Rough figures, taken from calculations and perturbed at random.

For C on As's site next to interstitial H in cubic BAs (F-43m), we find the approximate HSE binding energy (positive if they attract) (between neutral defects) to be about 2.9 eV.
Our approximate HSE estimate of the binding energy (positive if they attract) (between neutral defects) for the Zr_Al–Si_Al pair in alpha-Al2O3 is about 2.58 eV.
For reference, the approximate HSE binding energy (positive if they attract) (between neutral defects) for the H_i–In_Ge pair in diamond-cubic Ge (Fd-3m, #227) is 1.02 eV.
For the binding energy (positive if they attract) (between neutral defects) for the Sc_Hf–La_Hf pair in o-HfO2 (Pca2_1, #29) (remark: the host may rearrange around La_Hf–Sc_Hf(0)), the approximate HSE value is about 0.9 eV.
Checked the approximate HSE binding energy (positive if they attract) (between neutral defects) for the N_O–F_O pair in HfZrO4 (Pc, #7, chemically ordered alloy) and got about 3.6 eV.
If approximate HSE is used for the F_O–Cl_O pair in β-Ga2O3 (C2/m, #12), the resulting binding energy (positive if they attract) (between neutral defects) is -0.2 eV.
System: the C_i–Be_C pair in C (Fd-3m, #227) (remark: Be_C–C_i(0) has rearranged away from the named sites); functional: approximate HSE; binding energy (positive if they attract) (between neutral defects): 5.97 eV.
Based on approximate HSE, the binding energy (positive if they attract) (between neutral defects) for the Te_As–Cu_Ga pair in zincblende GaAs is estimated at 1.88 eV.
In this work, the binding energy (positive if they attract) (between neutral defects) for the N_O–La_Zr pair in monoclinic ZrO2 at the approximate HSE level is about 2.42 eV.
Modelling the Sc_Ga–Ca_Ga pair in wurtzite GaN with approximate HSE, one finds that the binding energy (positive if they attract) (between neutral defects) is 0.0 eV.
Approximate HSE predicts the binding energy (positive if they attract) (between neutral defects) for the Sn_In–Se_P pair in cubic InP (F-43m, #216) to be about -0.9 eV.
